Every entry in this file is a machine-learned estimate of what the listed functional would return, not a calculated or measured result. Some random noise has been added.

Going by surrogate HSE06, the neutral binding energy (referenced to the two isolated neutral defects, positive if pairing is favoured) for SiGe with an interstitial Fe atom sitting right next to W substituting for Ge should be 1.7 eV.
Using surrogate r2SCAN, we find that the segregation energy per dopant atom for the Sb-on-Si substitution sitting between the WGe2 film and the Si(001) surface (remark: an idealized interface) is about -1.33 eV.
The value we adopt for the surrogate HSE06 defect-defect binding energy of Sn on the Si sublattice paired with H at an interstitial site at nearest-neighbour distance in SiGe, ordered as zinc blende (the real alloy is random) (remark: all defects neutral) is 0.0 eV.
Surrogate r2SCAN puts the segregation energy (minimum dopant energy over interface sites minus its energy within the semiconductor) for an interstitial Au atom at the interface of Ge(001) with an overlayer of Bi (remark: an idealized interface) at about -2.0 eV.
Q: What is the surrogate HSE06 binding energy for a single Se atom replacing N and Cd occupying one Al site in adjacent positions in the AlN (P63mc) lattice (remark: all defects neutral)? A: about 4.8 eV.
Turning to the interface between Os(0001) and Pt-ended delafossite-type PtCoO2(0001) containing 3/4 ML of O (remark: this method has passed no lab check, and failed one on pairs that react), the surrogate r2SCAN+rVV10 relaxed interfacial work of separation amounts to 3.0 J/m2.
This section concerns the Bi(0001)/molybdenum disilicide-type MoSi2(110) boundary decorated with Cl at a dose of 4.9e14 cm^-2 (remark: not checked against measurements), whose work of separation (relaxed separated slabs minus the joined interface, per unit area, with the impurity on its preferred side) in surrogate r2SCAN is about 0.2 J/m2.
The surrogate r2SCAN+rVV10 number for the film-substrate work of separation (including relaxation, with the impurity remaining on the surface where it is more stable) of an interface holding Si at a coverage of 1/4 ML between Be(0001) and Mo-ended rhombohedral MoB2-type MoB2(0001) (remark: this method has passed no lab check, and failed one on pairs that react) is 2.02 J/m².
Evaluating the pair binding energy (energy of the isolated neutral defects minus that of the neutral pair) for Ge (Fd-3m) with the Na-on-Ge substitution sitting right next to B occupying one Ge site with surrogate HSE06 gives 1.07 eV.
In surrogate r2SCAN, the interfacial segregation energy associated with Ag at an interstitial site sitting between the CaGe film and the Ge(110) surface (remark: an idealized interface) is -1.1 eV.
Using surrogate r2SCAN+rVV10, we find that the separation energy per unit area (after relaxation, impurity kept on the side that minimizes the energy) for the Cu3Au(111)/IrO2(101) (rutile structure) interface with O impurities at 9.2e14 cm⁻² (remark: this method has passed no lab check, and failed one on pairs that react) is 2.4 J/m2.
For the association energy (energy released on pairing, with all species neutral) for the Sc-on-Si substitution as a nearest neighbour of a single Ru atom replacing Ge in SiGe, ordered as zinc blende (the real alloy is random), the surrogate HSE06 value is about 1.2 eV.
According to surrogate r2SCAN+rVV10, the relaxed adhesion energy (work per area to split the interface, minimized over which surface keeps the impurity) for TiN(001) on SiO2(0001) (quartz structure) with 9.7e14 atoms/cm² of Cl where the two meet (remark: this method failed a lab check: a work of adhesion's change between two substrates) equals 0.3 J/m².
For interstitial Li at the Si(110) face beneath a layer of YZn (remark: an idealized interface), the surrogate r2SCAN bulk-to-interface segregation energy is about -0.1 eV.
